# Estimates from a network trained on simulations for possibly hypothetical materials (not simulated directly)

Calculations on TmBiO₃ (#148) with ML-GW (G0W0@r2SCAN) (remark: 4f levels left out) yield an estimated band gap of 4.40 eV.
Calculations on YFeHfSi₂ (#26) with ML-HSE06 yield an estimated band gap of 0.00 eV.
With ML-HSE06, we obtain for C₁₂H₂₂CoN₄O₆ (#2) an estimated band gap of 4.09 eV.
With ML-HSE06, we obtain for BaLaNbVO6 (P1) an estimated band gap of 1.60 eV.